Task: estimate the ML-r2SCAN+rVV10 result for Li8ThTe6 (P1).
Answer: m_h* 1.03 m_0

Task: estimate the ML-r2SCAN+rVV10 with HSE06 band edges result for monolayer Bi2Se3 on an Ag (111) electrode (remark: this method failed a lab check).
Answer: φ_Bn -0.89 eV

Q: What does ML-DFT-r2SCAN give for EuAuP (P63/mmc)?
A: The formation enthalpy is -1.09 eV atom⁻¹.

Q: What does ML-r2SCAN+rVV10 give for a neutral vacancy on the Zn sublattice in Al7Zn7CdBi7Te9 (P1) (Zn-rich growth conditions)?
A: The defect formation enthalpy ΔH_f is 0.78 eV.

Q: What does an ML model of a dielectric-dependent hybrid+SOC give for SrHf0.75Sn0.25O3/Ba0.5Ca0.5SnO3 on PbHfO3(001) (remark: this method failed a lab check)?
A: The conduction-band offset (Ba0.5Ca0.5SnO3 minus SrHf0.75Sn0.25O3) is -3.02 eV.

Q: What does ML-r2SCAN+rVV10 give for YSc3As4 (P-62m)?
A: The modulus of rigidity is 59 GPa.

Q: What does ML-DFT-HSE06 give for Ag3CoF6 (P21/c)?
A: The electronic contribution to the dielectric constant is 3.17.

Task: estimate the ML-DFT-r2SCAN result for BaCuMgF7 (P21/c).
Answer: m_h* 25.5 m_0

Q: What does ML-DFT-r2SCAN give for Ni2Ge on SiGe(110)?
A: The interfacial energy per unit area (γ_int) is 0.67 J/m2.

Q: What does ML-DFT-r2SCAN give for Mg3Fe2Si6O18 (Cccm) (remark: without LO-TO splitting)?
A: The highest Γ-point phonon frequency is 1172 1/cm.

Task: estimate the ML-DFT-r2SCAN result for Pb35Ge15Si16As34 glass (at.%) (remark: a learned potential made the glass).
Answer: static relative permittivity ε_r 24.7

Q: What does ML-DFT-r2SCAN give for a neutral Ca vacancy in Ca2Ni2Zn15 (F-43m) (Ca-rich)?
A: The defect formation enthalpy ΔH_f is 2.15 eV.

Q: What does ML-DFT-r2SCAN give for NaCaPt6Au2B2 (P6/mmm)?
A: The estimated E_gap is 0.00 eV.

Task: estimate the ML-DFT-HSE06 result for K7BaSbTe3 (Immm).
Answer: electronic contribution to the dielectric constant 4.25

Q: What does ML-DFT-r2SCAN give for a neutral vacancy on the Rh sublattice in Hf2RhAg3 (P4mm) (Rh-rich growth conditions)?
A: The defect formation enthalpy ΔH_f is 2.47 eV.

Q: What does ML-r2SCAN+rVV10 with HSE06 band edges give for a tetragonal TaP (103) contact to orthorhombic La2TiO5 (001), lattice match 2 (remark: this method failed a lab check)?
A: The φ_Bn is 1.62 eV.